Rough figures, taken from calculations and perturbed at random.

Approximate DFT-HSE06 | a nearest-neighbor v_O–Mg_Zn pair in InGaZnO₄ (P2/m, alloy in an ordered configuration) | metastable trap depth Ec − Et (+2/+1) | 1.2 eV
For In migration by the vacancy mechanism in Y2O3 (Ia-3, bixbyite, on Y's site, paired with a vacancy of Y, charge -3), approximate DFT-r2SCAN gives the highest saddle-point energy for solute jumps as about 2.21 eV.
Q: What is the approximate DFT-r2SCAN diffusivity activation energy EA for Si migration by the vacancy mechanism in Ti (P63/mmc, hcp, on Ti's site, paired with a vacancy of Ti)? A: 3.15 eV.
The approximate PBE0 value of the trap level Et − Ev (+1/-1) for Si on Sc's site next to a vacancy of O in cubic Sc2O3 (Ia-3) is 4.90 eV.
The approximate PBE0 prediction for the trap level Et − Ev (-1/-2) of a nearest-neighbor C_O–C_O pair in ferroelectric orthorhombic HfO₂ (remark: a level of C_O–C_O may be missing) is about 4.48 eV.
For reference, the approximate DFT-HSE06 binding energy of the complex for EF at the VBM (positive = bound) for a nearest-neighbor Hᵢ–C_B pair in c-BN is about -0.6 eV.
Within the approximate DFT-HSE06 approximation, the segregation energy from bulk GaN for a substitutional Be impurity (Al or Ga site) at the AlN/GaN(0001) interface (2.85×10¹⁴ cm⁻²) takes the value -0.1 eV.
Our approximate DFT-HSE06 estimate of the Em (3D) for Wᵢ migration in garnet Y₃Al₅O₁₂ (q = +2, unpaired electrons: 2) is 1.51 eV.
[approximate DFT-r2SCAN] The trap level Et − Ev (+1/0) for a nearest-neighbor S_Si–N_Si pair in c-Si is 0.8 eV.
The approximate DFT-HSE06 prediction for the binding energy of the complex for (Cl_S–v_S)••• from Cl_S• + v_S•• (positive = bound) of a nearest-neighbor v_S–Cl_S pair in zinc-blende ZnS (F4̄3m) is -0.98 eV.
In approximate DFT-HSE06, the trap level Et − Ev (+2/0) associated with a nearest-neighbor Si_Al–Si_Al pair in wurtzite AlN (P6₃mc) is 4.83 eV.
We consider a nearest-neighbor Hᵢ–v_Zr pair in zircon-type ZrSiO₄ (remark: the host may rearrange around v_Zr–H_i(0)), for which the approximate DFT-HSE06 metastable trap depth Ec − Et (0/-1) is about 5.5 eV.
The lowest energy found relative to the nearest-neighbour configuration for defects 4.94 Å apart in charge state -3 for Ca on Zr's site next to N on O's site in monoclinic ZrO2 (P21/c), according to approximate DFT-r2SCAN, is -0.58 eV.
Going by approximate DFT-r2SCAN, the segregation energy from bulk Ge for Te in place of Ge or Si at the interface of Ge on Si0.25Ge0.75(001) (1.59×10¹⁴ per cm²) (remark: the alloy is an ordered stand-in) should be 0.0 eV.
When a nearest-neighbor Fᵢ–S_N pair in wurtzite GaN (remark: the host may rearrange around S_N–F_i(+2)) is treated with approximate DFT-HSE06, the trap depth Ec − Et (+2/0) is 2.19 eV.
Approximate DFT-HSE06 predicts the segregation energy from bulk Si for substitutional In on the Si site at the GaP/Si(001) interface (1.69×10¹⁴ cm⁻²) to be -0.99 eV.
This section concerns Mg on Hf's site in HfZrO4 (Pc, an ordered alloy) (remark: the host may rearrange around Mg_Hf(+1); a lower state of Mg_Hf(+1) may be missing; the host may rearrange around Mg_Hf(0)), whose trap level Et − Ev (+1/0) in approximate DFT-HSE06 is 0.67 eV.
